Values estimated by a neural network for possibly hypothetical materials (not calculations):

When non-crystalline (Al2O3)0.67(Na2O)0.33 is calculated with ML-r2SCAN (remark: a learned potential made the glass), the DC dielectric constant is 8.
We ran ML-r2SCAN on amorphous Ge43As16Te28Se13 (remark: a learned potential made the glass) and found that its DC dielectric constant is 24.
We ran ML-r2SCAN on non-crystalline (ZrO2)0.335(Al2O3)0.156(TiO2)0.301(WO3)0.208 (remark: a learned potential made the glass) and found that its DC dielectric constant is 17.
We ran ML-r2SCAN on non-crystalline (In2O3)0.515(TiO2)0.485 (remark: a learned potential made the glass) and found that its DC dielectric constant is 20.
We ran ML-r2SCAN on amorphous Si48Y28Al24 oxide (remark: a learned potential made the glass) and found that its DC dielectric constant is 8.
We ran ML-r2SCAN on non-crystalline (SnO2)0.66(HfO2)0.17(SiO2)0.13(TiO2)0.04 (remark: a learned potential made the glass) and found that its DC dielectric constant is 14.
When non-crystalline (TiO2)0.69(HfO2)0.18(BaO)0.13 is calculated with ML-r2SCAN (remark: a learned potential made the glass), the DC dielectric constant is 24.
When Si0.82B0.13La0.05OxNy glass (N/(N+O) = 0.06) is calculated with ML-r2SCAN (remark: a learned potential made the glass), the DC dielectric constant is 4.7.
When non-crystalline (TeO2)0.682(Bi2O3)0.136(HfO2)0.125(SiO2)0.057 is calculated with ML-r2SCAN (remark: a learned potential made the glass), the DC dielectric constant is 21.
We ran ML-r2SCAN on amorphous Ga22Ti17Se61 (remark: a learned potential made the glass) and found that its DC dielectric constant is 16.
We ran ML-r2SCAN on non-crystalline Si43Te21Se36 (remark: a learned potential made the glass) and found that its DC dielectric constant is 8.
We ran ML-r2SCAN on amorphous H42Si35C13N10 at 1.831 g/cm³ (remark: a learned potential made the glass) and found that its DC dielectric constant is 5.9.
We ran ML-r2SCAN on non-crystalline (Y2O3)0.923(CaO)0.077 (remark: a learned potential made the glass) and found that its DC dielectric constant is 18.
We ran ML-r2SCAN on non-crystalline Ti44Zr16S40 (remark: a learned potential made the glass) and found that its DC dielectric constant is 19.
We ran ML-r2SCAN on amorphous Ta54Ti29Te17 oxide (remark: a learned potential made the glass) and found that its DC dielectric constant is 22.
We ran ML-r2SCAN on tantalum hafnium titanium oxide glass (Hf/(Ta+Hf+Ti) = 0.34, Ti/(Ta+Hf+Ti) = 0.2) (remark: a learned potential made the glass) and found that its DC dielectric constant is 20.
We ran ML-r2SCAN on non-crystalline (MgO)0.51(TeO2)0.27(GeO2)0.22 (remark: a learned potential made the glass) and found that its DC dielectric constant is 12.
When non-crystalline (ZrO2)0.67(GeO2)0.21(CaO)0.12 is calculated with ML-r2SCAN (remark: a learned potential made the glass), the DC dielectric constant is 18.
When non-crystalline Si0.62Al0.16La0.12P0.1O1.716N0.129 is calculated with ML-r2SCAN (remark: a learned potential made the glass), the DC dielectric constant is 6.7.
We ran ML-r2SCAN on non-crystalline (HfO2)0.639(Al2O3)0.184(Ga2O3)0.102(La2O3)0.075 (remark: a learned potential made the glass) and found that its DC dielectric constant is 16.
We ran ML-r2SCAN on amorphous Ta45Ti24Si20Al11 oxide (remark: a learned potential made the glass) and found that its DC dielectric constant is 14.
We ran ML-r2SCAN on non-crystalline Sb31Se20S49 (remark: a learned potential made the glass) and found that its DC dielectric constant is 19.
We ran ML-r2SCAN on non-crystalline Ga17Ge35Te48 (remark: a learned potential made the glass) and found that its DC dielectric constant is 22.
When amorphous Sb24Ge23Ti46Se7 is calculated with ML-r2SCAN (remark: a learned potential made the glass), the DC dielectric constant is 20.